Machine-learning estimates, not calculations

P63/mmc Ti(0001) on R-3 CaPtF6(11-20) by surrogate r²SCAN+rVV10 (remark: this method failed a lab check: work of separation) -> work of interfacial separation 6.76 J/m^2
PrPt₂ (100) deposited on CaZnF₄ (001) by surrogate r²SCAN+rVV10 (remark: this method failed a lab check: work of separation) -> work of interfacial separation 1.67 J/m^2
MgCu₂ (110) deposited on ZnTe (110) by surrogate r²SCAN+rVV10 (remark: this method failed a lab check: work of separation) -> work of interfacial separation 1.4 J/m^2
Bi₂MgO₆ (110) deposited on cubic ZnS (110) by surrogate r²SCAN+rVV10 -> work of interfacial separation 1.36 J/m^2